According to ML-r2SCAN, Ti4Mo3Pt (I-4) has an imaginary part of the relative permittivity at 633 nm of 29.2.
According to ML-r2SCAN, Sc6Co5Al (Immm) has an imaginary part of the relative permittivity at 633 nm of 15.3.
At the ML-r2SCAN level, BaLiAl3Zn4Au (I4/mcm) shows an imaginary part of the relative permittivity at 633 nm of 25.4.
According to ML-r2SCAN, SrIn8 (I4/mmm) has an imaginary part of the relative permittivity at 633 nm of 22.3.
At the ML-r2SCAN level, Mg2Pd3Au2 (R-3m) shows an imaginary part of the relative permittivity at 633 nm of 13.9.
At the ML-r2SCAN level, Sc2Rh3Ge5 (Fm-3m) shows an imaginary part of the relative permittivity at 633 nm of 19.1.
According to ML-r2SCAN, Ba4InMn3 (Ama2) has an imaginary part of the relative permittivity at 633 nm of 12.2.
According to ML-r2SCAN, AuNb2 (Pnnm) has an imaginary part of the relative permittivity at 633 nm of 27.9.
At the ML-r2SCAN level, Zn4PdSe (P4/nmm) shows an imaginary part of the relative permittivity at 633 nm of 17.4.
At the ML-r2SCAN level, Na4Ga2Se (C2/m) shows an imaginary part of the relative permittivity at 633 nm of 9.5.
At the ML-r2SCAN level, ScPd7Ni5 (Imm2) shows an imaginary part of the relative permittivity at 633 nm of 21.1.
At the ML-r2SCAN level, Sc5Rh6Sn (Cmmm) shows an imaginary part of the relative permittivity at 633 nm of 12.7.